Properties predicted by machine learning for possibly hypothetical materials (not simulated directly).

[ML-r2SCAN meta-GGA] NdFe3Bi3Sb4RhO24 (P-31c): first (lowest) plasmon energy = 3 eV
[ML-r2SCAN meta-GGA] Ba2Pd3CuCo4 (P-4m2): first (lowest) plasmon energy = 9 eV
[ML-r2SCAN meta-GGA] calcium manganese boride (Ca2MnB10) (Pbam, orthorhombic): first (lowest) plasmon energy = 18 eV
[ML-r2SCAN meta-GGA] Sc-Pd-Ga compound Sc2Pd2Ga3 (C2/m, monoclinic): first (lowest) plasmon energy = 14 eV
[ML-r2SCAN meta-GGA] CaLaCu10SiGe3 (P-31m): first (lowest) plasmon energy = 14 eV
[ML-r2SCAN meta-GGA] Ra-Ga-Mg compound Ra2GaMg7 (P-4m2, tetragonal): first (lowest) plasmon energy = 9 eV
[ML-r2SCAN meta-GGA] ordered Mg2In2.5Ga0.5 (P4/mmm, tetragonal): first (lowest) plasmon energy = 12 eV
[ML-r2SCAN meta-GGA] Ag-Zn-Al compound AgZn4Al5 (C2/m, monoclinic): first (lowest) plasmon energy = 14 eV
[ML-r2SCAN meta-GGA] La-Ir-In compound La5Ir2In (I4/mcm, tetragonal): first (lowest) plasmon energy = 11 eV
[ML-r2SCAN meta-GGA] Pd5Ga2Sn4 (Immm): first (lowest) plasmon energy = 14 eV
[ML-r2SCAN meta-GGA] La2HfAg9 (P4/mmm): first (lowest) plasmon energy = 10 eV
[ML-r2SCAN meta-GGA] Ca10Sc5In2Sn4Sb3 (I4/mcm, tetragonal): first (lowest) plasmon energy = 13 eV
[ML-r2SCAN meta-GGA] Sr3CaSi9Ir4Pd3Pt3 (P4/nmm, tetragonal): first (lowest) plasmon energy = 17 eV
[ML-r2SCAN meta-GGA] zinc copper osmium oxide (Zn10Cu6OsO15) (Pnma, orthorhombic): first (lowest) plasmon energy = 4 eV
[ML-r2SCAN+rVV10] lanthanum yttrium scandium telluride (La2Y3ScTe6) (C2/m, monoclinic): first (lowest) plasmon energy = 15 eV
[ML-r2SCAN meta-GGA] Ag-Ni-Zn compound AgNiZn2 (I4mm, tetragonal): first (lowest) plasmon energy = 12 eV
[ML-r2SCAN meta-GGA] calcium indium germanide (Ca3In2Ge3) (Cmcm, orthorhombic): first (lowest) plasmon energy = 13 eV
[ML-r2SCAN+rVV10] manganese iron sulfide (Mn3FeS6) (R-3, rhombohedral): first (lowest) plasmon energy = 20 eV
[ML-r2SCAN meta-GGA] titanium vanadium silicide (TiV5Si2) (P-4m2, tetragonal): first (lowest) plasmon energy = 21 eV
[ML-r2SCAN meta-GGA] lanthanum nickel germanide (La4Ni2Ge) (I41/amd, tetragonal): first (lowest) plasmon energy = 12 eV
[ML-r2SCAN meta-GGA] hafnium bismuth nitride (Hf4BiN2) (Cmcm, orthorhombic): first (lowest) plasmon energy = 18 eV
[ML-r2SCAN meta-GGA] Ag-Ga-Au compound Ag3Ga2Au2 (C2/m, monoclinic): first (lowest) plasmon energy = 10 eV
[ML-r2SCAN meta-GGA] La-Au-Al compound LaAuAl2 (Cmcm, orthorhombic): first (lowest) plasmon energy = 13 eV
[ML-r2SCAN meta-GGA] niobium ruthenium aluminum silicide (Nb2Ru5AlSi2) (P4/mbm, tetragonal): first (lowest) plasmon energy = 23 eV